| crystal | symmetry | system | method | remark | result |
|---|---|---|---|---|---|
| InP(100) contacted by InP3 | - | - | ML-r2SCAN with HSE06 band edges | this method failed a lab check | Schottky barrier Φn 0.36 eV |
| Hg2SbBr | I-42d, No. 122 | (116) face | ML-r2SCAN+rVV10 | - | ionization potential (IP) 5.22 eV |